Estimates from a network trained on simulations for materials that may not exist (not first-principles results):

Formula, Space group, Case, Functional, Remark, Result
Ba0.5Pb0.5Ti0.75Ge0.25O3/SrSnO3 heterostructure grown on PbSnO3(001), -, -, an ML model of a dielectric-dependent hybrid+SOC, this method failed a lab check, hole barrier from the first layer into the second 1.3 eV
silver zinc gadolinium oxide AgZn2GdO4, "Pmn2_1, orthorhombic", -, ML-r2SCAN meta-GGA, -, estimated band gap 1.2 eV
RaVSi2O7, "P1, triclinic", -, ML-HSE06 hybrid DFT, -, electronic permittivity 3.1
Ba7MgSi5Ag, "C2/m, monoclinic", -, ML-r2SCAN meta-GGA, -, estimated band gap 0.0 eV
sodium uranium chloride NaUCl6, "C2/m, monoclinic", -, ML-r2SCAN+rVV10, -, energy of formation -2.0 eV per atom
C13H18ClNO2, "P-1, triclinic", "H–O antisite pair, charge: 0", ML-r2SCAN+rVV10, -, energy to exchange two nearby atoms 1.7 eV
tetragonal Cu2ZnSiTe4(001) contacted by C15 PrMg2(100), -, -, ML-r2SCAN+rVV10 with HSE06 band edges, this method failed a lab check; 4f levels left out, electron barrier 0.4 eV
beryllium platinum oxide BePt3O6, "Cmmm, orthorhombic", (0 2 1)-oriented surface, ML-r2SCAN meta-GGA, -, adsorption energy of H by r2SCAN -1.4 eV
Ba2MgAg2BiF11, "P2_1/c, monoclinic", -, ML-r2SCAN meta-GGA, without LO-TO splitting, top optical phonon 483 cm⁻¹
CuBSeS, "Cc, monoclinic", "Cu-site Mn, optimal growth conditions for forming the defect", ML-r2SCAN with HSE06 band edges, further charges may be stable, formation energy with Fermi level in mid gap 1.5 eV
hafnium tungsten nitride Hf7WN8, "Fm-3m, cubic", (1 1 0)-oriented surface, ML-r2SCAN+rVV10, -, work function 3.2 eV
O3H3AgN2, "Pbca, orthorhombic", -, ML-HSE06 hybrid DFT, -, estimated band gap 3.7 eV
rhombohedral RbNdO2(0001)/hexagonal CdSe(10-10) heterointerface, -, -, ML-r2SCAN+rVV10 with HSE06 band edges, 4f levels left out, valence offset (film less substrate) 1.3 eV
potassium rubidium lead chloride K2Rb2PbCl6, "C2/m, monoclinic", -, ML-HSE06 hybrid DFT, -, estimated band gap 5.2 eV
Mg5In4Mo3, P4/mmm, -, ML-DFT (PBEsol), -, bulk modulus 76 GPa
"amorphous Ga–Si–Sb–Te (25 at.% Ga, 20 at.% Si, 3 at.% Sb and 52 at.% Te)", -, -, ML-HSE06 hybrid DFT, a learned potential made the glass, estimated gap without tail states 1.8 eV